# Approximate values from a learned model for real and hypothetical materials (not simulated directly)

With ML-HSE06 + spin-orbit coupling, we obtain for the HgxMg1−xS (x = 0.125)–Ge heterointerface, strained to Al0.375Ga0.625P (001) (remark: this method failed a lab check) a hole barrier from the first layer into the second of -2.5 eV.
Calculations on Si0.59375Ge0.40625/Si0.3125Sb0.6875 on AlAs0.5625P0.4375(001) with ML-HSE06 + spin-orbit coupling (remark: this method failed a lab check) yield a hole barrier from the first layer into the second of -0.9 eV.
With ML-HSE06 + spin-orbit coupling, we obtain for the InAs1−xPx (x = 0.5)–In0.5Al0.5As0.125P0.875 heterointerface, strained to InP (110) (remark: this method failed a lab check) a hole barrier from the first layer into the second of 0.4 eV.
With ML-HSE06 + spin-orbit coupling, we obtain for the Al0.8125Ga0.1875As0.875Sb0.125–AlAs1−xPx (x = 0.3125) heterointerface, strained to GaAs (110) (remark: this method failed a lab check) a hole barrier from the first layer into the second of 0.5 eV.
Calculations on the In0.5Al0.1875Ga0.3125As–In0.1875Al0.8125As0.75Sb0.25 heterointerface, strained to GaAs (001) with ML-HSE06 + spin-orbit coupling (remark: this method failed a lab check) yield a hole barrier from the first layer into the second of 0.0 eV.
Calculations on Al0.875Ga0.125Sb/In0.8125Ga0.1875As0.1875P0.8125 on In0.625Al0.375As(001) with ML-HSE06 + spin-orbit coupling (remark: this method failed a lab check) yield a hole barrier from the first layer into the second of 0.7 eV.
Calculations on the InxGa1−xAs (x = 0.5625)–GaAs1−xSbx (x = 0.5) heterointerface, strained to InP (110) with ML-HSE06 + spin-orbit coupling (remark: this method failed a lab check) yield a hole barrier from the first layer into the second of -0.4 eV.
Calculations on the ZnSe1−xTex (x = 0.3125)–Al0.75Ga0.25As0.125P0.875 heterointerface, strained to Zn0.5Mg0.5S (001) with ML-HSE06 + spin-orbit coupling (remark: this method failed a lab check) yield a hole barrier from the first layer into the second of 0.5 eV.
With ML-HSE06 + spin-orbit coupling, we obtain for InP0.8125Sb0.1875/In0.0625Al0.4375Ga0.5As0.25Sb0.75 on GaSb(001) (remark: this method failed a lab check) a hole barrier from the first layer into the second of -0.3 eV.
With ML-HSE06 + spin-orbit coupling, we obtain for the AlxGa1−xSb (x = 0.875)–InxAl1−xP (x = 0.875) heterointerface, strained to InP (001) (remark: this method failed a lab check) a hole barrier from the first layer into the second of 1.0 eV.
With ML-HSE06 + spin-orbit coupling, we obtain for the Si1−xSnx (x = 0.0625)–Si0.4375Ge0.46875Sn0.09375 heterointerface, strained to InP (001) (remark: this method failed a lab check) a hole barrier from the first layer into the second of -0.2 eV.
Calculations on the Si1−xGex (x = 0.9375)–Al0.125Ga0.875As0.625P0.375 heterointerface, strained to Si (110) with ML-HSE06 + spin-orbit coupling (remark: this method failed a lab check) yield a hole barrier from the first layer into the second of 0.9 eV.
Calculations on GaAs0.375P0.625/Zn0.75Cd0.25S0.375Se0.625 on Al0.9375Ga0.0625As(001) with ML-HSE06 + spin-orbit coupling (remark: this method failed a lab check) yield a hole barrier from the first layer into the second of 0.9 eV.
Calculations on In0.8125Al0.1875As/GaAs0.75Sb0.25 on GaSb(001) with ML-HSE06 + spin-orbit coupling (remark: this method failed a lab check) yield a hole barrier from the first layer into the second of -0.5 eV.
With ML-HSE06 + spin-orbit coupling, we obtain for In0.25Ga0.75As0.8125P0.1875/GaAs0.5P0.5 on InP(001) (remark: this method failed a lab check) a hole barrier from the first layer into the second of 0.0 eV.
With ML-HSE06 + spin-orbit coupling, we obtain for Al0.8125Ga0.1875As0.9375P0.0625/In0.25Ga0.75As on GaAs(001) (remark: this method failed a lab check) a hole barrier from the first layer into the second of -0.6 eV.
Calculations on In0.6875Ga0.3125As/GaAs on InP(001) with ML-HSE06 + spin-orbit coupling (remark: this method failed a lab check) yield a hole barrier from the first layer into the second of -0.1 eV.
Calculations on the In0.0625Al0.75Ga0.1875N–InxGa1−xN (x = 0.1875) heterointerface, strained to Al0.3125Ga0.6875N (0001) with ML-HSE06 + spin-orbit coupling (remark: this method failed a lab check) yield a hole barrier from the first layer into the second of -0.7 eV.
With ML-HSE06 + spin-orbit coupling, we obtain for GaAs0.0625Sb0.9375/In0.1875Ga0.8125As0.3125P0.375Sb0.3125 on In0.125Ga0.875As(001) (remark: this method failed a lab check) a hole barrier from the first layer into the second of 0.7 eV.
Calculations on the CdSe1−xTex (x = 0.9375)–MgTe heterointerface, strained to InSb (110) with ML-HSE06 + spin-orbit coupling (remark: this method failed a lab check) yield a hole barrier from the first layer into the second of 0.7 eV.
Calculations on Hg0.375Zn0.625S0.9375Se0.0625/In0.1875Al0.8125As0.125P0.875 on Zn0.875Cd0.125Se(001) with ML-HSE06 + spin-orbit coupling (remark: this method failed a lab check) yield a hole barrier from the first layer into the second of -0.3 eV.
With ML-HSE06 + spin-orbit coupling, we obtain for the In0.3125Ga0.6875As0.6875P0.3125–Ge heterointerface, strained to GaAs (001) (remark: this method failed a lab check) a hole barrier from the first layer into the second of -0.6 eV.
Calculations on the GaAs–In0.3125Al0.4375Ga0.25As0.625P0.375 heterointerface, strained to GaAs (001) with ML-HSE06 + spin-orbit coupling (remark: this method failed a lab check) yield a hole barrier from the first layer into the second of 0.3 eV.
With ML-HSE06 + spin-orbit coupling, we obtain for the InxAl1−xAs (x = 0.75)–InxGa1−xP (x = 0.375) heterointerface, strained to GaAs (110) (remark: this method failed a lab check) a hole barrier from the first layer into the second of 0.7 eV.
With ML-HSE06 + spin-orbit coupling, we obtain for Al0.8125Ga0.1875As/Al0.5Ga0.5As0.0625P0.9375 on GaAs(001) (remark: this method failed a lab check) a hole barrier from the first layer into the second of 0.1 eV.
Calculations on the In0.8125Ga0.1875As0.6875P0.3125–ZnSe1−xTex (x = 0.5625) heterointerface, strained to GaSb (001) with ML-HSE06 + spin-orbit coupling (remark: this method failed a lab check) yield a hole barrier from the first layer into the second of 0.2 eV.
With ML-HSE06 + spin-orbit coupling, we obtain for Si0.09375Ge0.90625/Si0.3125Ge0.6875 on Si0.5Ge0.5(001) (remark: this method failed a lab check) a hole barrier from the first layer into the second of 0.2 eV.
With ML-HSE06 + spin-orbit coupling, we obtain for the InxGa1−xAs (x = 0.5625)–GaSb heterointerface, strained to ZnTe (110) (remark: this method failed a lab check) a hole barrier from the first layer into the second of -0.5 eV.
Calculations on the InxGa1−xP (x = 0.375)–In0.9375Al0.0625As0.3125P0.6875 heterointerface, strained to InP (001) with ML-HSE06 + spin-orbit coupling (remark: this method failed a lab check) yield a hole barrier from the first layer into the second of 0.1 eV.
Calculations on the InAs1−xPx (x = 0.3125)–AlAs1−xSbx (x = 0.3125) heterointerface, strained to InP (001) with ML-HSE06 + spin-orbit coupling (remark: this method failed a lab check) yield a hole barrier from the first layer into the second of 0.1 eV.
Calculations on the InSb–InxAl1−xAs (x = 0.625) heterointerface, strained to GaAs (001) with ML-HSE06 + spin-orbit coupling (remark: this method failed a lab check) yield a hole barrier from the first layer into the second of 1.4 eV.
Calculations on the In0.8125Ga0.1875As0.1875P0.8125–GaAs1−xPx (x = 0.25) heterointerface, strained to GaAs (001) with ML-HSE06 + spin-orbit coupling (remark: this method failed a lab check) yield a hole barrier from the first layer into the second of -0.1 eV.